However they are worded, all statements below give machine-learned estimates of the named method's results, not calculations or measurements. Some random noise has been added.

Estimated r2SCAN+rVV10 | Ni(111)/Hf-ended SrHfO3(010) (orthorhombic perovskite structure) with Cl impurities at 1.3e15 cm⁻² between film and substrate (remark: this method failed a lab check: a work of adhesion's change between two substrates) | interfacial work of separation | about 0.6 J/m²
The estimated r2SCAN+rVV10 result for the work of separation of W(110) in contact with Y2SiO5(-111) (X2 oxyorthosilicate structure) across an interface containing an amount of B equivalent to 0.55 ML (remark: this method failed a lab check: a work of adhesion's change between two substrates) is 1.7 J/m².
Going by estimated r2SCAN, the interfacial work of separation (both surfaces relaxed, impurity retained by the one that binds it more strongly) for the Ba(110)-on-fluorite-type ThO2(111) interface carrying Mg at an areal density of 6.6 nm^-2 (remark: not checked against measurements) should be about 0.80 J/m².
For the relaxed interfacial work of separation for a layer of Nb(110) on a substrate of orthorhombic perovskite-type LaScO3(010) with Cl at 2/3 monolayer coverage sandwiched between them (remark: not checked against measurements), the estimated r2SCAN value is 0.54 J/m2.
At the estimated r2SCAN level, the relaxed film-substrate work of separation for Ag(001) on rock salt-type TiC(001) with Cr at 10.7 atoms per nm² where the two meet (remark: not checked against measurements) is about 2.3 J/m2.
For a system consisting of the Be-on-Ge substitution at the interface between LaZn5 and Ge(001) (remark: an idealized interface), the estimated r2SCAN energy of segregation (dopant at the optimal interface site minus dopant in the semiconductor) is about -0.9 eV.
